Machine-learning estimates, not calculations

Calculations on the first-neighbour pair formed by the B_Hf substitutional defect and N at a site normally held by O in monoclinic HfO2 with estimated HSE06 (remark: shallow levels aren't counted) yield a transition level above valence band (-2/-3) of 5.59 eV.
With surrogate HSE06, we obtain for the Na_Si-V_Si pair in 4H-SiC an equilibrium binding energy at the conduction band's bottom of -2 eV.
Calculations on a V_Ga vacancy beside indium at a gallium site in wurtzite GaN with ML-predicted HSE06 (remark: shallow levels aren't counted) yield a thermodynamic +1/0 level above the valence band of 0.69 eV.
Calculations on the Cl_N-Zn_B pair in bulk hexagonal BN with ML-HSE06 yield a Fermi-level-dependent binding energy at the conduction band's bottom of 1.13 eV.